Within ML-SCAN, SrZrPd6 (I-4m2) is found to have an estimated band gap of 0.00 eV.

Sb in the Ag matrix (T = 900 K) was studied in ML-r²SCAN, where its free energy of segregation to grain boundaries equals -0.15 eV.

Within ML-r²SCAN+rVV10 with HSE06 band edges, monolayer HfSe2 on TiSe2 (remark: this method failed a lab check) is found to have an electron barrier of 0.66 eV.

P2/c InTaO4(010) on R-3m GeSb2Te4(0001) was studied in ML-r²SCAN+rVV10 (remark: this method failed a lab check), where its work of separation equals 0.39 J/m².

The (110) surface of ScFe4Ga4Al4 (I4/mmm) was studied in ML-r²SCAN, where its work function equals 4.28 eV.

amorphous Hf61Y34Al5 oxide was studied in ML-r²SCAN+rVV10 (remark: a learned potential made the glass), where its density equals 7.83 g/cm³.

Within ML-r²SCAN+rVV10 with HSE06 band edges, the wurtz-stannite Cu₂HgSiSe₄(110)/hexagonal GaS(0001) interface is found to have a valence offset (film less substrate) of 0.87 eV.

The (001) face of As2 Hg1 O8 Sn1 (C2/m, No. 12) (from the bulk band edges) was studied in ML-HSE06, where its ionization potential equals 8.01 eV.

Lu4Ti3O12 (Fmm2) was studied in ML-r²SCAN, where its mean electron mass equals 3.4 electron masses.

Within ML-PBEsol, the (001) face of Au3 Bi4 Pd1 (Pmm2, No. 25) is found to have a work function of 4.21 eV.

CsK3Zn2HgBr10 (Pnma) was studied in ML-HSE06, where its estimated band gap equals 3.26 eV.

Within ML-r²SCAN+rVV10, Fm-3m NaBr(100) on F-43m BP(110) (remark: this method failed a lab check) is found to have a work of separation of 0.20 J/m².

Within ML-r²SCAN, the (103) face of Ac2 N3 Ru1 (Immm, No. 71) is found to have a work function of 3.19 eV.

amorphous Si0.8La0.2O1.9 on GaN was studied in ML-r²SCAN with hybrid band edges (remark: a learned potential made the glass; this method failed a lab check), where its electron barrier equals 3.59 eV.

Within ML-r²SCAN+rVV10 with HSE06 band edges, Pd(111) on ThO2(111) (fluorite structure) is found to have an electron barrier of 3.15 eV.

Within ML-r²SCAN, LiIn4GaSe3S5 (R3m) is found to have an electronic permittivity by r2SCAN of 6.80.

Within ML-HSE06 + spin-orbit coupling, the In₀.₆₈₇₅Al₀.₃₁₂₅As₀.₇₅Sb₀.₂₅–GaSb heterointerface grown on GaSb(001) (remark: this method failed a lab check) is found to have an electron barrier from the first layer into the second of 0.46 eV.

Within ML-r²SCAN+rVV10, amorphous Si27In7Se66 (remark: a learned potential made the glass) is found to have a Young's modulus of 14.8 GPa.

Within ML-r²SCAN+rVV10 with HSE06 band edges, the cubic K₂Se(111)/rhombohedral GeTe(11-20) interface, coincidence cell 2 is found to have a valence offset (film less substrate) of -0.07 eV.

Within ML-r²SCAN on a learned potential's paths, interstitial Rh diffusion in Cr1 Pt2 Rh1 (Cm, No. 8) (path: the easiest) is found to have a migration barrier of 0.55 eV.

Within ML-r²SCAN with HSE06 band edges, Ta2Ni on H-terminated diamond(001) (remark: this method failed a lab check) is found to have an electron barrier of 4.53 eV.

Mg2O(SO4) (C2/m) was studied in ML-r²SCAN, where its electronic permittivity equals 2.37.

Ca3 Ge1 S4 (Pmm2, No. 25) was studied in ML-r²SCAN, where its bulk modulus equals 57 GPa.

Within ML-r²SCAN, Ba1 I2 O12 Sr3 Tl2 (R3, No. 146) is found to have a mean electron mass of 0.82 electron masses.